a GdGaO3(100)/AlInAs2(112) [zincblende (110)] junction was studied in ML-r2SCAN+rVV10 with HSE06 band edges (remark: 4f levels left out), where its valence band step from AlInAs2 to GdGaO3 equals -3.41 eV. Ti5InPo2Se8 (C2/c, #15) was studied in ML-PBEsol with spin–orbit coupling, where its resistivity ρ at 300 K equals 154 μΩ-cm. Within ML-r2SCAN, the a-ZrO2/crystalline AlN interface, interfacial oxygen 7 nm⁻² (remark: a learned potential made the glass; this method failed a lab check) is found to have a gate electrode EWF of 4.14 eV. Within ML-HSE06 with spin–orbit coupling, the In0.6875Al0.3125As0.5625P0.4375/CdS interface, coherently strained to (001)-oriented InP (remark: this method failed a lab check) is found to have a valence band step from CdS to In0.6875Al0.3125As0.5625P0.4375 of 1.07 eV. Within ML-r2SCAN, Cr3RhTe8 (P-1, #2) is found to have a resistivity ρ at 300 K of 97 μΩ-cm. Within ML-r2SCAN with HSE06 band edges, NiSi2/4H-SiC(0001) (remark: this method failed a lab check) is found to have an electron injection barrier of 1.10 eV. Within ML-r2SCAN+rVV10 with HSE06 band edges, the CuZn(110)/KBr(110) interface is found to have an electron injection barrier of 2.64 eV. CrRh9Ir2 (P4/mmm) was studied in ML-r2SCAN (remark: without LO-TO splitting), where its highest optical phonon frequency at Γ equals 249 cm^-1. amorphous Ge6P11Se83 was studied in ML-r2SCAN+rVV10 (remark: a learned potential made the glass), where its density ρ equals 4.04 g/cc. Within an ML model of a dielectric-dependent hybrid with spin–orbit coupling, the β-Ga1.5In0.5O3/β-In0.5Al1.5O3 interface, coherently strained to (010)-oriented β-Al0.25Ga1.75O3 (remark: this method failed a lab check) is found to have a valence band step from β-Al1.5In0.5O3 to β-In0.5Ga1.5O3 of 0.28 eV. Cu7Zr16N16Se12 (R3m) was studied in ML-r2SCAN, where its bulk modulus K equals 132 GPa. LaCsO2 (P63/mmc, #194) was studied in ML-HSE06, where its estimated E_gap equals 4.17 eV. Within an ML model of a dielectric-dependent hybrid with spin–orbit coupling, the CaTi0.5Sn0.5O3/PbTiO3 interface, coherently strained to (001)-oriented SrTiO3 (remark: this method failed a lab check) is found to have a valence band step from PbTiO3 to CaSn0.5Ti0.5O3 of -1.67 eV. Within ML-r2SCAN, Mg6Pd5In (Immm, #71) is found to have a heat of formation of -0.62 eV/atom. Within ML-r2SCAN+rVV10 with HSE06 band edges, a K2SO4(001)/LaOCl(001) junction is found to have a valence band step from LaOCl to K2SO4 of 1.00 eV. Within ML-r2SCAN+rVV10, Y2Mn3Al2Se9 (Cm, #8) is found to have a hole effective mass mh* of 1.43 mₑ. the ZrS3 monolayer/In(001) interface was studied in ML-r2SCAN+rVV10 with HSE06 band edges (remark: this method failed a lab check), where its electron injection barrier equals 0.07 eV. MgBeSe2(13-3) (Cm, #8) (from the bulk band edges) was studied in ML-HSE06, where its ionization potential (IP) equals 6.48 eV. Within ML-r2SCAN, Ti3TaB4 (C2/m, #12) is found to have an estimated E_gap of 0.00 eV. In2WO6 (P42/mnm, #136) was studied in ML-r2SCAN, where its hole effective mass mh* equals 2.06 mₑ. Pt3Te4 on AlGaSb2(110) was studied in ML-r2SCAN with HSE06 band edges (remark: this method failed a lab check), where its electron injection barrier equals 0.63 eV. Within ML-r2SCAN, Mn3AlB4(001) (Pmmm, #47) is found to have an Ead of H using r²SCAN of -0.39 eV. Within ML-r2SCAN with HSE06 band edges, Cr3Ge/GaN(000-1) (remark: this method failed a lab check) is found to have an electron injection barrier of 0.88 eV. Rb3NaPu2O9 (P-1, #2) was studied in ML-r2SCAN, where its hole effective mass mh* equals 7.9 mₑ.